Properties predicted by machine learning for known or invented materials (not first-principles results):

According to ML-DFT (r2SCAN), Ag$_6$SnY [C2/m, monoclinic] has a first (lowest) plasmon energy of 10.0 eV.
According to ML-DFT (r2SCAN), Pd$_5$In$_4$Al$_5$Mg$_6$ [Cmcm, orthorhombic] has a first (lowest) plasmon energy of 13.1 eV.
At the ML-DFT (r2SCAN) level, Pt$_2$Ag$_{12}$ZnMg$_{12}$La$_3$ [Pm, monoclinic] shows a first (lowest) plasmon energy of 9.8 eV.
According to ML-DFT (r2SCAN), Y$_5$B$_2$Pt$_2$Au$_2$ [P2/m, monoclinic] has a first (lowest) plasmon energy of 12.8 eV.
According to ML-DFT (r2SCAN), Au$_3$AgCu$_3$ [C2/c, monoclinic] has a first (lowest) plasmon energy of 15.5 eV.
At the ML-DFT (r2SCAN) level, PdCaH$_3$ [C2/c, monoclinic] shows a first (lowest) plasmon energy of 4.5 eV.
According to ML-DFT (r2SCAN), AuBGa2 [Cmcm] has a first (lowest) plasmon energy of 15.1 eV.
At the ML-DFT (r2SCAN) level, Al$_2$In$_4$Sr$_3$ [C2/m, monoclinic] shows a first (lowest) plasmon energy of 11.1 eV.
According to ML-DFT (r2SCAN), Li4Hf3Ta2VRh2 [P2/m] has a first (lowest) plasmon energy of 15.1 eV.
According to ML-DFT (r2SCAN), In$_2$Zn$_{12}$YBa$_3$ [P1, triclinic] has a first (lowest) plasmon energy of 10.9 eV.
According to ML-DFT (r2SCAN), Ag$_6$Si$_2$P [P$\bar{6}$2m, hexagonal] has a first (lowest) plasmon energy of 12.6 eV.
According to ML-DFT (r2SCAN), LaPdAgIn [R3m] has a first (lowest) plasmon energy of 11.1 eV.